Learned estimates of DFT results for materials that may not exist (not first-principles results)

1. interface of GeSn (Sn content 6.25%) with SiGe (Ge content 37.5%), strained to GaAs (001): ML-HSE06 + spin-orbit coupling (remark: this method failed a lab check) valence band lineup (Ge$_{0.9375}$Sn$_{0.0625}$ measured from Si$_{0.625}$Ge$_{0.375}$) 0.56 eV
2. Mn$_8$Ni$_4$Te$_3$S$_9$ in P1, no. 1: ML-HSE06 estimated band gap E$_g$ 0.60 eV